Surrogate-model predictions

formula; symmetry; case; method; result
Si; -; Co–Bi defect pair (Co_i–Bi_Si); ML-predicted HSE06; binding energy of the complex ((Bi_Si–Co_i)⁺ from Bi_Si⁺ + Co_i⁰, positive means attraction) -0.03 eV
4H-SiC; P63mc, hexagonal; Fe–S defect pair (Fe_i–S_Si); estimated HSE06; binding energy of the complex ((S_Si–Fe_i)³⁺ from S_Si²⁺ + Fe_i⁺, positive means attraction) -1.06 eV
wurtzite AlN; P63mc; vacancy of Al next to interstitial Ni; estimated HSE06; binding energy of the complex ((V_Al–Ni_i)³⁻ from V_Al³⁻ + Ni_i⁰, positive means attraction) 1.55 eV
ordered Hf0.5Zr0.5O2; Pc, monoclinic; N–As defect pair (N_O–As_Hf), ordered alloy; ML-predicted HSE06; binding energy of the complex (Fermi energy at the conduction band edge, positive means attraction) -0.29 eV